# Learned estimates of DFT results for real and hypothetical materials (not simulated directly)

crystal	space group	system	method	remark	result
TmTaB$_4$	Pbam	(041)-oriented surface	ML-r²SCAN	-	surface energy per unit area 2.53 J m-2
BeAu on 6H-SiC(000-1)	-	-	ML-r²SCAN	-	specific interface energy γ$_i$ 1.55 J m-2
β-In$_{0.25}$Al$_{0.75}$GaO$_3$/β-AlGaO$_3$ heterojunction (substrate: β-Al$_{0.25}$In$_{0.25}$Ga$_{1.5}$O$_3$(010))	-	-	an ML model of a dielectric-dependent hybrid + spin-orbit coupling	this method failed a lab check	valence band offset ΔE$_v$ (positive if lower in β-AlGaO$_3$) 0.01 eV
Y2V3Sc4	Cmce	-	ML-r²SCAN	-	unscreened plasma frequency 1.50 eV
amorphous Si75Ta16Y9 oxynitride with 18% N	-	-	ML-r²SCAN	a learned potential made the glass	predicted band gap including tail states 2.94 eV
Mo$_2$B/Si(111) stack, with Au segregation	-	-	ML-r²SCAN with HSE06 band edges	this method failed a lab check	φ$_{Bn}$ 0.57 eV
Cs$_2$Pt$_3$S$_4$	Fmmm	-	ML-r²SCAN and r²SCAN+rVV10	-	electronic contribution to the dielectric constant 5.87
V$_3$LiN	Cmcm	-	ML-r²SCAN	-	E$_{form}$ -0.52 eV per atom
CuGa2 on ZnSe(001)	-	-	ML-r²SCAN	-	specific interface energy γ$_i$ 0.60 J m-2
monolayer ZrSe$_3$/NbSe$_2$ interface	-	-	ML-r²SCAN+rVV10	-	ideal work of separation (unrelaxed) 0.30 J m-2
CuMgSi$_2$O$_6$	P2$_1$/c	(11-2)-oriented surface	ML-r²SCAN	-	surface energy per unit area 1.07 J m-2
C$_{40}$H$_{26}$Br$_2$	C2	-	ML-r²SCAN+rVV10	-	electron effective mass m* 5.2 m_e
amorphous zinc lutetium oxynitride (Zn$_{0.66}$Lu$_{0.34}$O$_{0.468}$N$_{0.468}$)	-	-	ML-r²SCAN+rVV10	a learned potential made the glass	Young modulus 102 GPa
CoPdGe$_2$	Pmn2$_1$	(101)-oriented surface	ML-RPBE	-	H adsorption energy (RPBE) -0.13 eV
rock-salt MgO(100)/tetragonal ZnSnAs$_2$(110) interface	-	-	ML-r²SCAN+rVV10	this method failed a lab check	work of separation W$_{sep}$ 0.35 J m-2
Sn$_3$NGa	C2/m	-	ML-r²SCAN	-	bulk modulus 57 GPa
CPd$_3$Te$_4$	Pm-3m	(110)-oriented surface	an ML model of the study of adsorption in HSE06 (starting from r²SCAN+rVV10's structures)	-	ΔE_S* (HSE06) -0.13 eV
Ba$_8$LaY$_3$Sb$_4$O$_{24}$	P-1	-	ML-HSE	-	electronic contribution to the dielectric constant 3.79
Sc$_2$Ni$_3$Cu$_4$	Fmmm	-	ML-r²SCAN	-	bulk modulus 144 GPa
KLiSn8As6O24	P21	-	ML-r²SCAN	-	electron effective mass m* 2.16 m_e
CrAgAl$_2$	Pm	-	ML-GGA-PBEsol	-	predicted band-gap energy 0.00 eV
Ra$_3$SeS$_2$	P-3m1	-	ML-r²SCAN+rVV10	-	bulk modulus 41.0 GPa
NaScMo2O8	Pmn2_1	oxygen self-interstitial (O_i)	ML-HSE	further charges may be stable	trap level E$_t$ − E$_v$ (+/0) 1.74 eV
cubic Ir(110)/cubic Y$_2$Ti$_2$O$_7$(110)	-	-	ML-r²SCAN+rVV10 with HSE06 band edges	this method failed a lab check	φ$_{Bn}$ 1.05 eV
BaTi6InGe2	P212121	-	ML-r²SCAN	-	bulk modulus 79 GPa
Sr2AgWO6	C2/m	(001) surface, from the bulk band edges	ML-r²SCAN+rVV10	-	ionisation energy 4.17 eV
Na$_2$SrI$_4$	Cmmm	(010)-oriented surface	ML-r²SCAN+rVV10	-	ionisation energy 6.58 eV
copper selenophosphate	I-42m	magnesium substituting for copper	ML-HSE	further charges may be stable	trap level E$_t$ − E$_v$ (+/0) 0.93 eV
a-Ge–Sb–Se–S (8 at.% Ge, 21 at.% Sb, 8 at.% Se and 63 at.% S)	-	-	ML-r²SCAN with HSE06's shift	a learned potential made the glass; this method failed a lab check	predicted Tauc optical gap 1.89 eV
RuAl(110) bonded to WO$_3$(−101)	-	-	ML-r²SCAN+rVV10	this method failed a lab check	work of separation W$_{sep}$ 0.90 J m-2
YB12 on GaAs(001)	-	-	ML-r²SCAN	-	specific interface energy γ$_i$ 1.61 J m-2
amorphous SiO$_2$/HfO$_2$ gate stack with 75% Eu–25% Mg oxide dipole layer	-	-	ML-r²SCAN	a learned potential made the glass; this method failed a lab check; the HfO2 is largely crystalline	threshold voltage shift ΔV$_{th}$ -0.402 V